Rough figures, taken from calculations and perturbed at random

1. gallium mononitride, (Li<sub>Ga</sub>–P<sub>N</sub>) defect complex: approximate HSE06 (remark: Li_Ga–P_N can rearrange into a lower defect) E<sub>b</sub> (positive means attraction) for neutral defects 1.72 eV
2. ferroelectric orthorhombic hafnium(IV) oxide, C<sub>O</sub>: approximate HSE06 trap level E<sub>t</sub> − E<sub>v</sub> (+2/+1) 2.87 eV
3. 4H-SiC (P63mc), Mg on Si's site next to P on C's site: approximate HSE06 E<sub>b</sub> (positive means attraction) for Mg<sub>Si</sub><sup>-2</sup> + P<sub>C</sub><sup>+1</sup> ⇌ (Mg<sub>Si</sub>–P<sub>C</sub>)<sup>-1</sup> 1.37 eV
4. aluminium nitride, (B<sub>Al</sub>–Ca<sub>Al</sub>) defect complex: approximate HSE06 E<sub>b</sub> (positive means attraction) for B<sub>Al</sub><sup>0</sup> + Ca<sub>Al</sub><sup>0</sup> ⇌ (B<sub>Al</sub>–Ca<sub>Al</sub>)<sup>0</sup> 1.37 eV